Approximate values: calculated results with some random noise added.

Within approximate r2SCAN+rVV10 with HSE06 band edges, the valence band offset (C relative to GeSb2Te4) for cubic carbon(111) on rhombohedral GST124(0001) comes to about -1.5 eV.
Within approximate r2SCAN+rVV10 with HSE06 band edges, the valence band offset (Mo0.25W0.75Se2 relative to HfSeS) for HfSeS on Mo0.25W0.75Se2 (remark: this method failed a lab check: barrier for holes) comes to 0.3 eV.
Approximate DFT-r2SCAN | Tl-doped Mo at 400 K | E_seg,min | about -1.51 eV
The predicted E_bind (neutral pair from neutral constituents, positive means attraction) for Cl on the Se site complexed with O on the Se site in 2H-WSe2 (P63/mmc, No. 194), using approximate DFT-HSE06, is about -0.16 eV.
